Summary
Ag0.9Au0.1
ML-estimated elastic constant C11: 138 gigapascals